Furthermore, UCuSe (space group P4/nmm) exhibits an ML-estimated atomic volume Ω of 20.0 Å³/atom.